These calculated values have been blurred a little, so none is exact.

The entry for Sn substituting for Si adjacent to Mg substituting for Si (SnSi–MgSi) in α-quartz silicon dioxide (#154) (remark: the host may rearrange around Mg_Si–Sn_Si(0)) records the approximate HSE metastable (+1/0) level's depth below the conduction band minimum as 7.44 eV.
The short answer is that the approximate HSE metastable (0/−1) level's depth below the conduction band minimum for a H interstitial adjacent to Al substituting for Si (H_i–Al_Si) in sinoite (disilicon dinitride oxide) is about 1.01 eV.
With the approximate HSE functional, the metastable (0/−1) level's depth below the conduction band minimum for a H interstitial adjacent to Al substituting for Y (H_i–Al_Y) in C-type yttria works out to 3.35 eV.
Within approximate HSE, the metastable (+4/+3) level's depth below the conduction band minimum for N substituting for O adjacent to F substituting for O (NO–FO) in magnesia (remark: F_O–N_O(+4) may not be converged) comes to about 6.22 eV.
Going by approximate HSE, the metastable (0/−1) level's depth below the conduction band minimum for a missing N atom adjacent to antisite Si on the N sublattice (VN–SiN) in β-silicon nitride (#176) should be 2.10 eV.
We report the approximate HSE metastable (0/−1) level's depth below the conduction band minimum for F substituting for O adjacent to Cl substituting for O (FO–ClO) in monoclinic zirconium dioxide as about -0.7 eV.
For C substituting for N adjacent to B substituting for Al (CN–BAl) in aluminum nitride (remark: B_Al–C_N(+5) has rearranged away from the named sites; B_Al–C_N(+5) may not be converged), we find the approximate HSE metastable (+5/+4) level's depth below the conduction band minimum to be 4.93 eV.
Using approximate HSE, we find that the metastable (+1/0) level's depth below the conduction band minimum for O substituting for N (ON) in zinc-blende boron nitride is about 0.46 eV.
Based on approximate HSE, the metastable (+2/+1) level's depth below the conduction band minimum for interstitial N next to interstitial N in 4H-SiC (P63mc) (remark: the host may rearrange around N_i–N_i(+2)) is estimated at about 1.43 eV.
Turning to Lu on Hf's site next to Lu on Hf's site in monoclinic HfO2 (P21/c), the approximate HSE metastable (−1/−2) level's depth below the conduction band minimum amounts to 4.8 eV.
Q: What is the approximate HSE metastable (−1/−2) level's depth below the conduction band minimum for Ge on Al's site next to O on N's site in wurtzite AlN (P63mc)? A: 0.5 eV.
This section concerns a H interstitial adjacent to C substituting for Si (H_i–C_Si) in β-silicon nitride, whose metastable (0/−1) level's depth below the conduction band minimum in approximate HSE is 2.72 eV.
Approximate HSE | a H interstitial adjacent to a missing Sb atom (H_i–v_Sb) in gallium antimonide (remark: v_Sb–H_i can rearrange into a lower defect) | metastable (+2/+1) level's depth below the conduction band minimum | about 0.5 eV
For the metastable (+1/0) level's depth below the conduction band minimum of S on N's site next to S on N's site in BN (F-43m), approximate HSE yields about 0.23 eV.
The value we adopt for the approximate HSE metastable (+2/+1) level's depth below the conduction band minimum of a missing N atom adjacent to Be substituting for B (VN–BeB) in h-boron nitride (#194) is about 5.41 eV.
